# Predictions of a model fitted to DFT for possibly hypothetical materials (not first-principles results)

compound & symmetry & method & remark & result \\
\hline
In$_{0.125}$Al$_{0.8125}$Ga$_{0.0625}$Sb/In$_{0.3125}$Al$_{0.5}$Ga$_{0.1875}$As$_{0.25}$P$_{0.75}$ grown on AlAs(001) & - & ML-HSE06 with spin–orbit coupling & this method failed a lab check & electron barrier from the first layer into the second 0.22 eV \\
La$_6$Zn$_2$O$_6$Te$_2$Cr$_3$ & I$\bar{4}$m2, tetragonal & ML-HSEsol & - & formation energy -2.34 eV per atom \\
P-6m2 NbN(10-10) on C2/c PrNbO4(010) & - & ML-r²SCAN+rVV10 with HSE06 band edges & this method failed a lab check; 4f levels left out & electron barrier 1.96 eV \\
bilayer TaSe2Cl2 & - & ML-r²SCAN+rVV10 & this method failed a lab check & work of separation 0.234 J/m² \\
Ti3DyN3 & Cmcm, no. 63 & ML-DFT-r2SCAN & - & resistivity at 300 K 46 μΩ cm \\
LiCuIBr$_6$ & P1, triclinic & ML-r²SCAN+rVV10 & - & mean electron effective mass 6.4 electron masses \\
CdMgSSe & P-1 & ML-r²SCAN and r²SCAN+rVV10 & - & electronic permittivity 4.76 \\
CoGaO$_2$ & R$\bar{3}$m, rhombohedral & ML-DFT-r2SCAN & - & shear modulus 98 GPa \\
Pd$_3$Cd–a-HfO$_2$ interface & - & ML-DFT-r2SCAN & a learned potential made the glass; this method failed a lab check & effective work function 4.62 eV \\
amorphous Nb46Ti28P14B12 oxide & - & ML-r²SCAN+rVV10 & a learned potential made the glass & Young's modulus 72 GPa \\
CdTe/Hg0.5625Cd0.4375Te on Zn0.0625Mg0.9375Te(001) & - & ML-HSE06 with spin–orbit coupling & this method failed a lab check & electron barrier from the first layer into the second -0.69 eV \\
PbTiO3/YScO3 on SrHf0.5Sn0.5O3(001) & - & an ML model of a dielectric-dependent hybrid with spin–orbit coupling & this method failed a lab check & electron barrier from the first layer into the second 3.10 eV \\